ML estimates for real and hypothetical materials (not first-principles results).

SrZrN2 (strontium zirconium nitride) [P4/nmm, tetragonal], point defect V_Zr, in the growth that favours it most | ML-r2SCAN with HSE06 band edges (remark: further charges may be stable) | formation energy with Fermi level in mid gap 5.14 eV
TiSi2(010) (Fddd)/MnSe(100) (Fm-3m) Schottky contact | ML-r2SCAN+rVV10 with HSE06 band edges (remark: this method failed a lab check) | electron barrier 1.31 eV
Y3ZnC3 (yttrium zinc carbide) [P4/mmm, tetragonal] | ML-r2SCAN+D4 | shear modulus 58 GPa
LiUSe2 (lithium uranium selenide) [I41/amd, tetragonal], (001) face | ML-GGA-PBEsol | work function 3.38 eV
ZnTl2SiS4 [I-42m, tetragonal] | ML-r²SCAN | shear modulus 14.8 GPa
ZnS(110) (F-43m)/Al2O3(0001) (R-3c) interface | ML-r2SCAN+rVV10 with HSE06 band edges | valence offset (film less substrate) 1.73 eV
Nb–Sr–O glass (27 at.% Nb, 2.7 at.% Sr and 70.3 at.% O) | ML-r2SCAN+rVV10 (remark: a learned potential made the glass) | formation energy -2.89 eV/atom
Al2ZnGeSb4 [Pmn21, orthorhombic], (100) face | ML-r2SCAN+rVV10 | surface energy 0.68 J/m²
Au2HgGeSeS3 [Cm, monoclinic], point defect La_Hg | ML-HSE06 (remark: further charges may be stable) | transition level above valence band (+1/0) 1.09 eV
Sc [P63/mmc], dilute Pt solute | ML-r²SCAN | heat of solution from its element -2.04 eV
BeGe2P2 [P-4, tetragonal], (110) face | ML-r2SCAN+rVV10 | ionization potential 5.26 eV
CsSc5S8 (cesium scandium sulfide) [C2/m, monoclinic], at 300 K | ML-r²SCAN | isotopically pure lattice thermal conductivity 2.49 W/(m K)